These calculated values have been blurred a little, so none is exact.

Based on approximate r2SCAN+rVV10 with HSE06 band edges, the valence band lineup (bottom layer measured from the top layer) for the TiNBr/arsenene vdW heterojunction (remark: unreliable, as it has next to no gap; this method failed a lab check: barrier for holes) is estimated at 0.67 eV.
Going by approximate r2SCAN+rVV10 with HSE06 band edges, the valence band lineup (bottom layer measured from the top layer) for the SiH/GaSe vdW heterojunction (remark: this method failed a lab check: barrier for holes) should be -1.0 eV.
Estimated valence band lineup (bottom layer measured from the top layer) for the CdCl$_2$/BiI$_3$ vdW heterojunction (remark: this method failed a lab check: barrier for holes) (approximate r2SCAN+rVV10 with HSE06 band edges): 1.70 eV.
Q: What is the approximate r2SCAN+rVV10 with HSE06 band edges valence band lineup (bottom layer measured from the top layer) for the PtTe$_2$/MoSeTe vdW heterojunction (remark: this method failed a lab check: barrier for holes)? A: about -0.88 eV.
Our approximate r2SCAN+rVV10 with HSE06 band edges estimate of the valence band lineup (bottom layer measured from the top layer) for the LaOCl/ZrNCl vdW heterojunction (remark: this method failed a lab check: barrier for holes) is about 0.49 eV.
For reference, the approximate r2SCAN+rVV10 with HSE06 band edges valence band lineup (bottom layer measured from the top layer) for the GaGeTe/phosphorene vdW heterojunction (remark: this method failed a lab check: barrier for holes) is 0.04 eV.
We consider the PtSSe/PdS$_2$ vdW heterojunction (remark: this method failed a lab check: barrier for holes), for which the approximate r2SCAN+rVV10 with HSE06 band edges valence band lineup (bottom layer measured from the top layer) is about -0.04 eV.
The approximate r2SCAN+rVV10 with HSE06 band edges value of the valence band lineup (bottom layer measured from the top layer) for PtTe2 on MoS2 (remark: this method failed a lab check: barrier for holes) is -1.84 eV.
Q: What is the approximate r2SCAN+rVV10 with HSE06 band edges valence band lineup (bottom layer measured from the top layer) for BiClTe on In2Se3-tet (remark: this method failed a lab check: barrier for holes)? A: 0.31 eV.
For Mo0.75W0.25Te2 on PtTe2 (remark: this method failed a lab check: barrier for holes), approximate r2SCAN+rVV10 with HSE06 band edges gives the valence band lineup (bottom layer measured from the top layer) as about 0.2 eV.
The approximate r2SCAN+rVV10 with HSE06 band edges valence band lineup (bottom layer measured from the top layer) for the WTeS/HfSeS vdW heterojunction (remark: this method failed a lab check: barrier for holes) is about 0.27 eV.
Based on approximate r2SCAN+rVV10 with HSE06 band edges, the valence band lineup (bottom layer measured from the top layer) for the Mo$_{0.75}$W$_{0.25}$S$_2$/HfSe$_2$ vdW heterojunction (remark: this method failed a lab check: barrier for holes) is estimated at -0.09 eV.
